Machine-learning estimates, not calculations

Q: What does ML-predicted r2SCAN+rVV10 give for Fe(110) on MgTiO3(0001) (ilmenite structure) (remark: this method failed a lab check: a work of adhesion's change between two substrates)?
A: The work of separation is 1 J/m².

Task: estimate the ML-predicted r2SCAN+rVV10 result for the V (110)/ZnTiO$_{3}$ (10$\bar{1}$4) (ilmenite type) interface (remark: this method failed a lab check: a work of adhesion's change between two substrates).
Answer: work of separation 3.2 J/m²

Q: What does ML-predicted r2SCAN+rVV10 give for cubic HfC (100) with a hexagonal Pt$_{2}$Si$_{3}$ (10$\bar{1}$0) overlayer?
A: The work of separation is 2.3 J/m².